Surrogate-model predictions

compound  symmetry  case  functional  remark  result
3C-SiC  -  nearest-neighbour pair of the Ag-on-C substitution and the Cl-on-Si substitution  ML-predicted HSE06  shallow levels aren't counted  0/-1 level relative to the VBM 1.73 eV
HfO2  Pca21  nearest-neighbour pair of Br substituting for O and Sc on the Hf sublattice  ML-HSE06  shallow levels aren't counted  thermodynamic charge transition level (+2/0) from the valence band 1.03 eV
theta-aluminum oxide  -  interstitial vanadium adjacent to interstitial lithium  ML-estimated hybrid DFT (HSE06)  -  E_b ((Li_i–vanadium_i)^{+2} from Li_i^{+1} + vanadium_i^{+1}, energy cost of separating the pair) -0.3 eV